Estimates, from a fitted model

# ML-estimated formation enthalpy [eV atom⁻¹]
CaSb -1.03
BaF2(H2O)2 (C2/c, monoclinic) -2.06
Zr2Zn -0.22
NiP2.91Bi0.01 -0.31
Li2As (Pnma) -0.70
ZrBr2.98Cl0.25 (P6_3/mcm, hexagonal) -1.64
Cs2O2Zn -1.55
Mn0.05Co0.95Te1.88 -0.26
GeSb4S7 (P-3m1, trigonal) -0.30
Bi3SbSe3 -0.26
C2Co (P4_2/mnm, tetragonal) 0.28
Pr3Hf -0.07
K4InGeClO5 -1.99
H2Rh6C2S3O20 -1.16
Ir0.45Sn0.55O2 -1.43
NaNdO2 -2.97
BaLa3Br11 -2.37
MgGe (Pbca, orthorhombic) -0.22
Hf0.36Zr0.64SiO4 -3.54
Cs2KYCl6 -2.51
Y6F7 -2.98
Ba0.205Eu0.793Ti1.23O2.77 (Pm-3m, cubic) -3.32
Zn3Pb3SnO11 -1.36
RbCrO2 -2.09
NiCu3O4 -0.91
InCl3 -1.40
NaH2BrO -1.36
Pt2Sn -0.45
AlCrO3 (P2_1/c, monoclinic) -2.90
Hf3ZrO8 -3.87
Ca2FeN2 -0.84
Ge0.85Sn0.15O2 -1.95